Machine-learning estimates for materials that may not exist (not simulated directly):

At the ML-r2SCAN level, Ge<sub>3</sub>SiS<sub>8</sub> in P-4m2 shows a widest phonon gap of 60 cm-1. At the ML-r2SCAN level, Gd<sub>3</sub>CdAlS<sub>7</sub> in P6<sub>3</sub> shows a widest phonon gap of 74 cm-1. At the ML-r2SCAN level, Li4Al3Si3O12I in P-43n shows a widest phonon gap of 142 cm-1. According to ML-r²SCAN+U+rVV10, Tl<sub>2</sub>CoCl<sub>4</sub> in Pnma has a widest phonon gap of 130 cm-1. According to ML-r²SCAN+rVV10, PtMo<sub>3</sub>Se<sub>8</sub> in P-6m2 has a widest phonon gap of 15 cm-1. According to ML-r²SCAN+rVV10, Sc3Bi2P in P-3m1 has a widest phonon gap of 30 cm-1. According to ML-r2SCAN, FeAu<sub>5</sub> in Cmmm has a widest phonon gap of 8 cm-1. According to ML-r²SCAN+rVV10, Rb<sub>2</sub>NaGaI<sub>4</sub> in P2/m has a widest phonon gap of 3 cm-1. According to ML-r2SCAN, Ti<sub>4</sub>V<sub>2</sub>Al<sub>3</sub>C<sub>3</sub> in C2/c has a widest phonon gap of 166 cm-1. According to ML-r2SCAN, Ga4O5 in Cm has a widest phonon gap of 21 cm-1. At the ML-r²SCAN+rVV10 level, CoAl<sub>2</sub>Se<sub>4</sub> in R-3m shows a widest phonon gap of 66 cm-1. According to ML-r2SCAN, Er<sub>2</sub>HfAg<sub>2</sub>SnS<sub>8</sub> in I-4m2 has a widest phonon gap of 15 cm-1.